Machine-learning estimates, not calculations

P63/mmc Tm(0001) on Fm-3m Mg2Sn(111); surrogate r²SCAN+rVV10 (remark: this method failed a lab check: work of separation); ideal work of separation: 1.7 J/m²
I4/mcm Co2B(101) on Cmcm Nb2B3(010); surrogate r²SCAN+rVV10; ideal work of separation: 4.92 J/m²